Estimated by a model fitted to DFT

| crystal | symmetry | case | theory | remark | result |
|---|---|---|---|---|---|
| rhombohedral lanthanum aluminate | - | complex of Al-site Ti and Al-site Cu | ML-predicted HSE06 | shallow levels aren't counted | E_CBM - E(+3/+2) 5.3 eV |
| monoclinic zirconia | - | complex of an interstitial vanadium atom and O-site Te | ML-predicted HSE06 | shallow levels aren't counted | E_CBM - E(+7/+5) 4.5 eV |
| hexagonal La2O3 | P-3m1 | Te on O's site next to interstitial Co | estimated HSE06 | shallow levels aren't counted | E_CBM - E(+7/+5) 4.69 eV |
| B4 zinc oxide | - | complex of O-site N and Zn-site Ca | estimated HSE06 | shallow levels aren't counted | E_CBM - E(0/-1) 0.77 eV |
| silicon-I | - | complex of an interstitial Ni atom and an interstitial Co atom | surrogate HSE06 | shallow levels aren't counted | E_CBM - E(+1/0) 0.12 eV |
| theta-Al2O3 | C2/m | Ba on Al's site next to interstitial F | estimated HSE06 | shallow levels aren't counted | E_CBM - E(0/-1) 4.69 eV |
| monoclinic hafnium oxide | - | complex of Hf-site Sc and Hf-site Mn | ML-HSE06 | shallow levels aren't counted | E_CBM - E(0/-1) 4.34 eV |
| zinc-blende SiGe | F-43m | vacancy of Ge next to interstitial K, an ordered alloy | estimated HSE06 | shallow levels aren't counted | E_CBM - E(+1/0) 0.97 eV |
| monoclinic gallium oxide | - | complex of O-site N and Ga-site La | surrogate HSE06 | shallow levels aren't counted | E_CBM - E(+2/+1) 2.97 eV |
| InGaZnO₄ (IGZO) | P2/m | complex of Ga-site B and Ga-site Al, an ordered alloy | ML-HSE06 | shallow levels aren't counted | E_CBM - E(+1/0) 2.68 eV |
| quartz (silica) | P3₂21 | complex of an interstitial K atom and an interstitial C atom | ML-estimated HSE06 | shallow levels aren't counted | E_CBM - E(+2/+1) 5.48 eV |
| 4H-silicon carbide | - | complex of C-site Ni and C-site Bi | ML-estimated HSE06 | shallow levels aren't counted | E_CBM - E(+3/+2) 2.93 eV |
| wurtzite AlN | P63mc | Ag on Al's site next to Si on Al's site | ML-predicted HSE06 | shallow levels aren't counted | E_CBM - E(0/-1) 3.8 eV |
| hexagonal gallium nitride | - | complex of an interstitial Co atom and Ga-site Re | ML-estimated HSE06 | shallow levels aren't counted | E_CBM - E(0/-1) 0.08 eV |
| sinoite (disilicon dinitride oxide) | - | complex of an interstitial H atom and an O-site vacancy | ML-predicted HSE06 | shallow levels aren't counted | E_CBM - E(-1/-3) 0.01 eV |